Q: What does ML-r2SCAN+rVV10 give for orthorhombic thallic bromide (TlBr₃) (#62)?
A: The estimated band gap is 1.35 eV.

Q: What does ML-r2SCAN give for the (01-12) facet of trigonal Ga₂VTi₃ (#164)?
A: The surface energy is 2.01 J/m2.

Q: What does ML-r2SCAN+rVV10 with HSE06 band edges give for trigonal SrGeTeO₆ (0001) on tetragonal SnO₂ (101)?
A: The valence offset (film less substrate) is 1.77 eV.

Task: estimate the ML-r2SCAN+rVV10 result for amorphous As26Al12S39Se23 (remark: a learned potential made the glass).
Answer: formation energy -0.29 eV/atom

Q: What does ML-r2SCAN give for Hf dissolved in W at 600 K?
A: The free energy of segregation to grain boundaries is -0.66 eV.

Task: estimate the ML-r2SCAN+rVV10 with HSE06 band edges result for monoclinic LaNbO₄ (010) on cubic CoAl₂O₄ (110).
Answer: valence offset (film less substrate) -1.65 eV

Task: estimate the ML-r2SCAN on a learned potential's paths result for S interstitial migration in monoclinic Ho₃MnS₆ (#15) (path: the easiest).
Answer: migration barrier 0.60 eV

Task: estimate the ML model of the study of adsorption in HSE06 (starting from r2SCAN+rVV10's structures) result for the (010) surface of CsHfCl6 (P21212).
Answer: adsorption energy of CO by HSE06 -0.22 eV